formula & symmetry & method & highest plasma frequency [eV] \\
\hline
orthorhombic YSc2Al & Immm & ML-r2SCAN & 3.5 \\